Surrogate-model predictions

According to ML-predicted HSE06, migration of interstitial rhenium in BAs in F-43m (zinc-blende, charge +2) has a diffusion barrier of 2.16 eV.
At the ML-r2SCAN level, Au_int in the +3 charge state in hafnon, HfSiO4 shows a long-range migration barrier of 0.93 eV.
According to estimated r2SCAN, interstitially diffusing B in charge state +1 in LiTaO3 (rhombohedral) has a migration energy of 1.2 eV.
According to ML-estimated r2SCAN, As(Si) diffusing via V(Si) in the -1 charge state in 3C-SiC has a migration barrier of 3.78 eV.
At the estimated r2SCAN level, Ni(Al) diffusing via V(Al) [0] in Al2O3 in R-3c (corundum) shows a hopping barrier for long-range diffusion of 2.92 eV.
According to surrogate r2SCAN, C migration by the vacancy mechanism in ZnTe in F-43m (zinc-blende, on Zn's site, paired with a vacancy of Zn, charge 0) has a migration energy of 2.28 eV.
According to ML-predicted r2SCAN, Se atom at an interstitial site carrying total charge 0 in CdTe in F-43m (zinc-blende) has an energy barrier for diffusion (excluding formation) of 0.61 eV.
At the ML-estimated HSE06 level, interstitial W atoms [0] in Si in Fd-3m (diamond-cubic) shows a rate-limiting migration barrier of 2.24 eV.
According to ML-predicted r2SCAN, Ga_int carrying total charge +1 in tetragonal ZrO2 has a migration energy of 1.58 eV.
According to estimated r2SCAN, Nb migration by the vacancy mechanism in Ir in Fm-3m (fcc, on Ir's site, paired with a vacancy of Ir) has a migration enthalpy of 2.43 eV.
At the ML-r2SCAN level, the +2 state of interstitial Pt atoms in bixbyite Sc2O3 shows a migration barrier of 1.79 eV.
At the estimated r2SCAN level, vacancy-mediated Cu_In (V_In partner) carrying total charge -5 in InP in F-43m (zinc-blende) shows a migration energy of 1.8 eV.